# ML estimates for possibly hypothetical materials

With ML-r²SCAN+rVV10, we obtain for ScPt(110)/Lu2Si2O7(010) (remark: this method failed a lab check) an ideal work of separation of 1.7 J/m².
Calculations on Be(0001)/TiC(100) with ML-r²SCAN+rVV10 (remark: this method failed a lab check) yield an ideal work of separation of 2.4 J/m².
With ML-r²SCAN+rVV10, we obtain for NiSi(001)/Ca3BN3(110) (remark: this method failed a lab check) an ideal work of separation of 1.8 J/m².
With ML-r²SCAN+rVV10, we obtain for Fm-3m Mg2Si(111) on I41/amd TiO2(101) (remark: this method failed a lab check) an ideal work of separation of 1.0 J/m².
With ML-r²SCAN+rVV10, we obtain for HfSe3(001)/InP(100), lattice match 2 (remark: this method failed a lab check) an ideal work of separation of 0.4 J/m².
With ML-r²SCAN+rVV10, we obtain for Pt(111)/VN(100) (remark: this method failed a lab check) an ideal work of separation of 2.5 J/m².
Calculations on Pd7Se4(100)/V(100) with ML-r²SCAN+rVV10 (remark: this method failed a lab check) yield an ideal work of separation of 4.3 J/m².
With ML-r²SCAN+rVV10, we obtain for TiN(100)/monoclinic HfO2(11-1) (remark: this method failed a lab check) an ideal work of separation of 1.4 J/m².
Calculations on Sr2TiO4(110)/Sc4C3(110) with ML-r²SCAN+rVV10 (remark: this method failed a lab check) yield an ideal work of separation of 2.0 J/m².
With ML-r²SCAN+rVV10, we obtain for CaMg2As2(10-11)/CdBr2(0001) [4H polytype] (remark: this method failed a lab check) an ideal work of separation of 0.3 J/m².
Calculations on Nb2AlC(0001)/ZrSi2(010) with ML-r²SCAN+rVV10 (remark: this method failed a lab check) yield an ideal work of separation of 5.3 J/m².
Calculations on Ba5Sb4(001)/Cu2ZnGeTe4(001) with ML-r²SCAN+rVV10 (remark: this method failed a lab check) yield an ideal work of separation of 1.1 J/m².